Surrogate-model predictions

formula & symmetry & case & method & remark & result \\
\hline
4H-SiC & P63mc & P_C-Pt_Si pair & surrogate HSE06 & - & charge-conserving binding energy for P_C(+1) + Pt_Si(-1) → P_C–Pt_Si(0) 1.04 eV \\
monoclinic HfO2 & - & Ti on Hf's site next to interstitial Cu & ML-HSE06 & shallow levels aren't counted & +3/+2 thermodynamic level below the CBM 4.98 eV \\